Surrogate-model predictions

Crystal & Theory & Remark & Result \\
\hline
NbIr(100) [P4/mmm] deposited on Ba₂Nb₅O₉(001) [P4/mmm] & ML-estimated r2SCAN+rVV10 & - & interface separation energy 2.6 J m-2 \\
GaAs(110) [F4̄3m] deposited on K₂Te(110) [Fm3̄m] & ML-estimated r2SCAN+rVV10 & - & interface separation energy 0.5 J m-2 \\
Co(111) [Fm3̄m] deposited on CdTe(110) [F4̄3m] & ML-estimated r2SCAN+rVV10 & this method failed a lab check: work of separation & interface separation energy 1.3 J m-2 \\
Pnma Sr2Sn(100) on R-3c GaBO3(10-14) & ML-estimated r2SCAN+rVV10 & - & interface separation energy 1 J m-2 \\
Mg(101̄1) [P6₃/mmc] deposited on PdTe(101̄0) [P6₃/mmc] & ML-estimated r2SCAN+rVV10 & - & interface separation energy 1.6 J m-2 \\
TiO(201) [C2/m] deposited on CaSe(100) [Fm3̄m] & ML-estimated r2SCAN+rVV10 & this method failed a lab check: work of separation & interface separation energy 0.9 J m-2 \\
TaS₂(0001) [P6₃/mmc] deposited on Mo₃Ga(111) [Pm3̄n] & ML-estimated r2SCAN+rVV10 & - & interface separation energy 2.4 J m-2 \\
C2/m CuAl(10-1) on P-421c Pd4Se(100) & ML-estimated r2SCAN+rVV10 & - & interface separation energy 4.2 J m-2 \\
NiAs(101̄1) [P6₃/mmc] deposited on ZrTe₅(010) [Cmcm] & ML-estimated r2SCAN+rVV10 & - & interface separation energy 0.7 J m-2 \\
P63/mmc V2AlC(0001) on P42/mnm MoO2(101) & ML-estimated r2SCAN+rVV10 & - & interface separation energy 4.3 J m-2 \\
Zr₅Te₆(101̄1) [P3̄m1] deposited on Rb₂PtS₂(011) [Immm] & ML-estimated r2SCAN+rVV10 & this method failed a lab check: work of separation & interface separation energy 0.4 J m-2 \\
Ta(110) [Im3̄m] deposited on SrPd₂(110) [Fd3̄m] & ML-estimated r2SCAN+rVV10 & - & interface separation energy 3.5 J m-2 \\
I41md NbAs(001) on Pm-3m HoRh(110) & ML-estimated r2SCAN+rVV10 & - & interface separation energy 3.4 J m-2 \\
PdGe(011) [Pnma] deposited on AlInAs₂(100) [P4̄m2] [zincblende (110)] & ML-estimated r2SCAN+rVV10 & this method failed a lab check: work of separation & interface separation energy 1.4 J m-2 \\
Si(111) [Fd3̄m] deposited on BaO(100) [Fm3̄m] & ML-estimated r2SCAN+rVV10 & - & interface separation energy 1.2 J m-2 \\
Immm Rb2PtS2(011) on P42/mnm TiO2(100) & ML-estimated r2SCAN+rVV10 & - & interface separation energy 0.5 J m-2 \\
Pt₂Si₃(0001) [P6₃/mmc] deposited on LaOF(101) [P4/nmm] & ML-estimated r2SCAN+rVV10 & this method failed a lab check: work of separation & interface separation energy 1.5 J m-2 \\
Ti₃AlN(100) [Pm3̄m] deposited on InAs(100) [F4̄3m] & ML-estimated r2SCAN+rVV10 & this method failed a lab check: work of separation & interface separation energy 2.6 J m-2 \\
ZrPtGe(101) [Pnma] deposited on Fe(100) [Im3̄m] & ML-estimated r2SCAN+rVV10 & - & interface separation energy 3.8 J m-2 \\
interface between Ce(001) and C49-structured TiSi₂(001) & ML-estimated r2SCAN+rVV10 & this method has passed no lab check, and failed one on pairs that react & work of interfacial separation per unit area 2.7 J m-2 \\
YNi₂(111) [Fd3̄m] deposited on Co(0001) [P6₃/mmc] & ML-estimated r2SCAN+rVV10 & - & interface separation energy 3.6 J m-2 \\
As(0001) [R3̄m] deposited on Bi₂O₂S(011) [Pnnm] & ML-estimated r2SCAN+rVV10 & this method failed a lab check: work of separation & interface separation energy 0.4 J m-2 \\
interface between Hf(0001) and SrMoO₄(001) & ML-estimated r2SCAN+rVV10 & this method failed a lab check: a work of adhesion's change between two substrates & work of interfacial separation per unit area 2.3 J m-2 \\
NbN(101̄2) [P6̄m2] deposited on ScGe(111) [Cmcm] & ML-estimated r2SCAN+rVV10 & - & interface separation energy 2.9 J m-2 \\